* BaTa₂Nb₂O₁₁ (space group P-1, No. 2): ML-r2SCAN estimated band gap 3.39 eV